Surrogate-model predictions

According to ML-r2SCAN+rVV10, a film of Ac(111) on Cu3Al(100) has an ideal work of separation of 2.51 J m-2.
According to ML-r2SCAN+rVV10, a film of HfB12(110) on RbYS2(10-14) (remark: this method failed a lab check: work of separation) has an ideal work of separation of 1.21 J m-2.
According to ML-r2SCAN+rVV10, a film of Ir(110) on MgWO4(010) (remark: this method failed a lab check: work of separation) has an ideal work of separation of 1.02 J m-2.
According to ML-r2SCAN+rVV10, a film of TiAlN2(001) [rock salt (100)] on ZrSi2(010) has an ideal work of separation of 2.72 J m-2.